film of a-HfO₁.₇₁N₀.₁₉ on Si | ML-r²SCAN with hybrid band edges (remark: a learned potential made the glass; this method failed a lab check) | band offset CBM(Hf₁O₁.₇₁N₀.₁₉) − CBM(Si): 1.36 eV
film of a-Ta₂S₅ on InGaP₂ | ML-r²SCAN with hybrid band edges (remark: a learned potential made the glass; this method failed a lab check) | band offset CBM(Ta₂S₅) − CBM(InGaP₂): 0.86 eV
amorphous In0.7Ga0.3O1.09N0.27 on InAs | ML-r²SCAN with hybrid band edges (remark: a learned potential made the glass; this method failed a lab check) | band offset CBM(In₀.₇Ga₀.₃O₁.₀₉N₀.₂₇) − CBM(InAs): 0.30 eV
film of a-TaTbO₄ on 4H-SiC | ML-r²SCAN with hybrid band edges (remark: a learned potential made the glass; this method failed a lab check; 4f levels left out) | band offset CBM(TaTbO₄) − CBM(4H-SiC): 0.29 eV
amorphous Ga0.9Dy0.1O1.5 on 4H-SiC | ML-r²SCAN with hybrid band edges (remark: a learned potential made the glass; this method failed a lab check; 4f levels left out) | band offset CBM(Ga₀.₉Dy₀.₁O₁.₅) − CBM(4H-SiC): -0.84 eV
film of a-Zr₀.₆Ga₀.₄O₁.₈ on WSe₂ monolayer | ML-r²SCAN with hybrid band edges (remark: a learned potential made the glass; this method failed a lab check) | band offset CBM(Zr₀.₆Ga₀.₄O₁.₈) − CBM(WSe₂): 0.89 eV
film of a-TaO₂.₁₄N₀.₂₄ on 4H-SiC | ML-r²SCAN with hybrid band edges (remark: a learned potential made the glass; this method failed a lab check) | band offset CBM(Ta₁O₂.₁₄N₀.₂₄) − CBM(4H-SiC): 0.13 eV
film of a-Sc₀.₆Al₀.₄O₁.₅ on 4H-SiC | ML-r²SCAN with hybrid band edges (remark: a learned potential made the glass; this method failed a lab check) | band offset CBM(Sc₀.₆Al₀.₄O₁.₅) − CBM(4H-SiC): 0.96 eV